# Estimates from a network trained on simulations (not first-principles results)

ML-r²SCAN+rVV10 run on Ia-3 Mg3P2(110) on F-43m TmNiSb(110) (remark: this method failed a lab check) finished: work of separation = 1.65 J/m2
an ML model of a dielectric-dependent hybrid with spin–orbit coupling run on PbZrO3/KNbO3 heterostructure, pseudomorphic on BaZr0.75Ti0.25O3(001) (remark: this method failed a lab check) finished: conduction-band edge of the second layer above that of the first layer = -1.25 eV
ML-RPBE run on In5Ca3 (I4/mcm), (101) surface finished: surface energy per unit area = 0.48 J/m2
ML-r²SCAN run on Nb12WAl3 (Pmmm), (011) surface finished: electron work function = 3.98 eV
ML-r²SCAN run on SmNiGe (Pnma) (remark: 4f levels left out) finished: predicted Eg = 0.00 eV
ML-HSE06 run on C10F10O5Mn (P-1) finished: predicted Eg = 4.33 eV
ML-r²SCAN run on BaPO3F (P21/c) (remark: without LO-TO splitting) finished: maximum zone-center phonon frequency (no LO-TO splitting) = 1188 cm^-1
ML-r²SCAN run on Fe3RhIr (Cmcm) finished: plasma energy = 4.47 eV